Estimates, from a fitted model

# ML-estimated volume modulus [GPa]
Fe0.67Mn0.33 is 135
BeHF3 is 11.6
Si0.64Ge0.36 is 89
SiCrRh2 is 222
Tb3Ge4O4 [Immm, #71] is 98
HgSe0.7Te0.3 is 51
Ca3AlCl9 is 22.0
ZnIn2C4N4 is 25.2
Ga5Zr is 85
Mg0.99Cr0.01CO3 is 113
Ca0.15Ti2.85O5 is 183
Fe2V5SF5 is 117
TaGe2Pd2 is 159
TaC0.92O0.08 is 341
Al6CoO15TbZn3 is 207
SmGaO3 [C2/c, #15] is 179
V0.273Ir0.637Se2 is 80
SrMnH9 is 32.3
Fe7O3 is 135
Zr2SnIr2 is 177
Ta8Ni7O27 is 196
TiNbP is 178
RbV2C2H8N2Se6 is 15.4
SrFeO3F is 73
GeAlMo is 156
AgCr(SnO3)2 [C2/c, #15] is 165
CrSeBr is 19.3
Nb2InAs is 138
Hf2FeP2Cl3O18 is 43.9
ClF is 7.7
TaAl3Co2O10 is 201
Sr4N3 is 59